* tetragonal Co<sub>2</sub>B (110)/cubic Ir (111): ML-r2SCAN+rVV10 smallest cross-interface atomic separation 2.30 Å
* La<sub>4</sub>Y<sub>11</sub>Zn<sub>12</sub>In<sub>5</sub> (No. 65): ML-r²SCAN elastic stiffness C13 40 GPa